crystal; functional; remark; valence band step from the second layer to the first layer [eV]
junction between β-Al₀.₂₅In₀.₅Ga₁.₂₅O₃ and β-Al₀.₇₅In₀.₅Ga₀.₇₅O₃, coherently strained to (2̄01)-oriented β-Al₀.₅In₀.₅GaO₃; an ML model of a dielectric-dependent hybrid with spin–orbit coupling; this method failed a lab check; 0.10
junction between SrZrₓTi₁₋ₓO₃ (x = 0.25) and AgTaₓNb₁₋ₓO₃ (x = 0.5), coherently strained to (001)-oriented KNbO₃; an ML model of a dielectric-dependent hybrid with spin–orbit coupling; this method failed a lab check; -0.62
Sr0.5Pb0.5Zr0.75Hf0.25O3/BaHf0.75Ti0.25O3 on KTaO3(001); an ML model of a dielectric-dependent hybrid with spin–orbit coupling; this method failed a lab check; 1.13
junction between β-(AlₓGa₁₋ₓ)₂O₃ (x = 0.75) and β-Al₁.₂₅In₀.₂₅Ga₀.₅O₃, coherently strained to (001)-oriented β-Al₁.₅In₀.₂₅Ga₀.₂₅O₃; an ML model of a dielectric-dependent hybrid with spin–orbit coupling; this method failed a lab check; -0.12
BaSn0.25Ti0.75O3/KTa0.25Sb0.75O3 on BaTiO3(001); an ML model of a dielectric-dependent hybrid with spin–orbit coupling; this method failed a lab check; 0.40
β-In0.25Ga1.75O3/β-Al0.75Ga1.25O3 on β-In0.25Ga1.75O3(010); an ML model of a dielectric-dependent hybrid with spin–orbit coupling; this method failed a lab check; -0.08
junction between NaTaS₃ and LaAlO₃, coherently strained to (001)-oriented SrTiO₃; an ML model of a dielectric-dependent hybrid with spin–orbit coupling; this method failed a lab check; -0.10
junction between β-(InₓGa₁₋ₓ)₂O₃ (x = 0.125) and β-Al₀.₇₅In₀.₅Ga₀.₇₅O₃, coherently strained to (010)-oriented β-Al₀.₂₅Ga₁.₇₅O₃; an ML model of a dielectric-dependent hybrid with spin–orbit coupling; this method failed a lab check; -0.09
junction between LaInO₃ and LaAlₓSc₁₋ₓO₃ (x = 0.25), coherently strained to (001)-oriented LaAl₀.₂₅Sc₀.₇₅O₃; an ML model of a dielectric-dependent hybrid with spin–orbit coupling; this method failed a lab check; 0.21
AgTaO3/Sr0.5Pb0.5Sn0.5Ge0.5O3 on PrScO3(001); an ML model of a dielectric-dependent hybrid with spin–orbit coupling; this method failed a lab check; -0.01
junction between NaNbO₃ and LaAlₓY₁₋ₓO₃ (x = 0.75), coherently strained to (001)-oriented La₀.₅Bi₀.₅Al₀.₂₅Sc₀.₇₅O₃; an ML model of a dielectric-dependent hybrid with spin–orbit coupling; this method failed a lab check; 0.07
LaScO3/SrSnO3 on GdScO3(001); an ML model of a dielectric-dependent hybrid with spin–orbit coupling; this method failed a lab check; 0.78
junction between β-(AlₓGa₁₋ₓ)₂O₃ (x = 0.375) and β-(AlₓGa₁₋ₓ)₂O₃ (x = 0.75), coherently strained to (001)-oriented β-Al₁.₅In₀.₂₅Ga₀.₂₅O₃; an ML model of a dielectric-dependent hybrid with spin–orbit coupling; this method failed a lab check; 0.23
junction between SrZrₓHf₁₋ₓO₃ (x = 0.25) and AgTaO₃, coherently strained to (001)-oriented SrZr₀.₂₅Sn₀.₇₅O₃; an ML model of a dielectric-dependent hybrid with spin–orbit coupling; this method failed a lab check; -1.04
junction between SrTiO₃ and BiScO₃, coherently strained to (001)-oriented PbTiO₃; an ML model of a dielectric-dependent hybrid with spin–orbit coupling; this method failed a lab check; -0.67
junction between β-AlInₓGa₁₋ₓO₃ (x = 0.25) and β-AlInₓGa₁₋ₓO₃ (x = 0.5), coherently strained to (001)-oriented β-Al₀.₅Ga₁.₅O₃; an ML model of a dielectric-dependent hybrid with spin–orbit coupling; this method failed a lab check; -0.22
junction between LaAlₓLu₁₋ₓO₃ (x = 0.25) and LaAlₓLu₁₋ₓO₃ (x = 0.5), coherently strained to (001)-oriented Ba₀.₅Pb₀.₅GeO₃; an ML model of a dielectric-dependent hybrid with spin–orbit coupling; this method failed a lab check; 0.28
junction between BaₓCa₁₋ₓZrO₃ (x = 0.5) and PbTiₓGe₁₋ₓO₃ (x = 0.25), coherently strained to (001)-oriented CaSnO₃; an ML model of a dielectric-dependent hybrid with spin–orbit coupling; this method failed a lab check; -1.33
junction between AgTaO₃ and PbTiO₃, coherently strained to (001)-oriented BaHf₀.₇₅Ti₀.₂₅O₃; an ML model of a dielectric-dependent hybrid with spin–orbit coupling; this method failed a lab check; -0.48
β-AlGaO3/β-In0.25Ga1.75O3 on β-Al0.25Ga1.75O3(010); an ML model of a dielectric-dependent hybrid with spin–orbit coupling; this method failed a lab check; 0.02
junction between β-(InₓGa₁₋ₓ)₂O₃ (x = 0.125) and β-Al₁.₂₅In₀.₅Ga₀.₂₅O₃, coherently strained to (010)-oriented β-Al₁.₅In₀.₅O₃; an ML model of a dielectric-dependent hybrid with spin–orbit coupling; this method failed a lab check; 0.12
junction between Ca₀.₅Pb₀.₅Zr₀.₅Sn₀.₅O₃ and PbSnO₃, coherently strained to (001)-oriented Ca₀.₅Pb₀.₅Zr₀.₅Sn₀.₅O₃; an ML model of a dielectric-dependent hybrid with spin–orbit coupling; this method failed a lab check; 0.28
BiAlO3/AgTa0.5Nb0.5O3 on CaTiO3(001); an ML model of a dielectric-dependent hybrid with spin–orbit coupling; this method failed a lab check; -0.17
junction between NaTaₓSb₁₋ₓO₃ (x = 0.75) and KTaₓNb₁₋ₓO₃ (x = 0.5), coherently strained to (001)-oriented SrTiO₃; an ML model of a dielectric-dependent hybrid with spin–orbit coupling; this method failed a lab check; -0.37